Estimated by a model fitted to DFT

At the ML-predicted r²SCAN+rVV10 level, a film of cubic Rh (111) on cubic YB$_{6}$ (111) shows a W$_{sep}$ of 3.8 J/m².
According to ML-predicted r²SCAN+rVV10, P63/mcm Zr5Ge3(10-10) on Pm-3m BaSnO3(110) (remark: this method failed a lab check: work of separation) has a W$_{sep}$ of 3.49 J/m².
According to ML-predicted r²SCAN+rVV10, a film of cubic TmAu (110) on cubic Ta (110) has a W$_{sep}$ of 3.27 J/m².
At the ML-predicted r²SCAN+rVV10 level, a film of cubic Co$_{2}$FeAl (110) on orthorhombic AgCd$_{2}$GaS$_{4}$ (100) (remark: this method failed a lab check: work of separation) shows a W$_{sep}$ of 1.79 J/m².